# Output of a DFT surrogate for possibly hypothetical materials

Q: What does ML-HSE give for wurtzite-stannite Ag$_2$HgSnS$_4$?
A: The electronic permittivity is 6.67.

Task: estimate the ML-r²SCAN result for a neutral Mg vacancy in LaAg2Mg2 (space group I4/mmm) (Mg-rich).
Answer: defect formation energy 1.21 eV